Predictions of a model fitted to DFT for possibly hypothetical materials:

formula & space group & case & theory & remark & result \\
\hline
Fe₃Co₃Si₂ & R3m & - & ML-DFT-PBEsol & - & electron-phonon resistivity at 300 K 9.9 μΩ cm \\
Ge₂Ta₂O₇ & Cmc2₁ & neutral V_Ta, Ta-rich & ML-r2SCAN+rVV10 & - & formation enthalpy 10.79 eV \\
film of Cu(111) on NbC(110) & - & - & ML-r2SCAN+rVV10 & this method failed a lab check & work of interfacial separation per unit area 3.46 J/m² \\
Al0.5625Ga0.4375N/In0.1875Al0.8125N on Al0.6875Ga0.3125N(0001) & - & - & ML-HSE06 + spin-orbit coupling & this method failed a lab check & VBO (first layer relative to the second layer) -0.17 eV \\
I4/mmm K₂HgO₂(001) grown on P4̄m2 AlInAs₂(001) [zincblende (100)] & - & - & ML-r2SCAN+rVV10 with HSE06 band edges & - & VBO (film relative to the substrate) -2.03 eV \\
InGa₇As₈ & F4̄3m & Zn_Ga, in the growth that favours it most & ML-r2SCAN with HSE06 band edges & further charges may be stable & defect formation energy E^f for a mid-gap Fermi level -0.07 eV \\
PaNbO₅ & Pnma & - & ML-DFT (r2SCAN) & - & m_e* 2.12 m0 \\
NaBaAs & P4/nmm & at 300 K & ML-DFT (r2SCAN) & - & isotopically pure lattice thermal conductivity 1.69 W m-1 K-1 \\
(041)-oriented Ti₂FeMo₃ surface & Cmcm & - & ML-DFT (r2SCAN) & - & vacuum work function 3.82 eV \\
LiSnN & P6₃mc & - & ML-hybrid DFT (HSE06) & - & ε_∞ 8.01 \\
Ta-doped Ni at 700 K & - & - & ML-DFT (r2SCAN) & - & grain-boundary segregation free energy ΔG_seg -0.51 eV \\
film of Zr on diamond(111) & - & - & ML-DFT (r2SCAN) & - & energy per unit interface area 1.65 J/m² \\
crystalline Ti3Ta on amorphous Al2O3 & - & - & ML-DFT (r2SCAN) & a learned potential made the glass & work per unit area to separate the interface without relaxation 4.22 J/m² \\
amorphous In0.6Zn0.4O1.3 on GaN & - & - & ML-r2SCAN with hybrid band edges & a learned potential made the glass; this method failed a lab check & CBO (insulator relative to the semiconductor) -1.59 eV \\
La₄Ru & I4₁/amd & - & ML-DFT (r2SCAN) & - & plasma frequency 2.41 eV \\
film of Hf₂Au on GaN(0001) & - & - & ML-r2SCAN with HSE06 band edges & this method failed a lab check & barrier height Φ_Bn 0.94 eV \\